Estimates for ideal, clean interfaces

1. V2AlC(0001) deposited on Ag3PS4(010): ML-predicted r²SCAN+rVV10 (remark: this method failed a lab check: work of separation) work of separation 2.93 J m⁻²
2. VTc(110) deposited on AlPO4(0001): ML-predicted r²SCAN+rVV10 (remark: this method failed a lab check: work of separation) work of separation 1.79 J m⁻²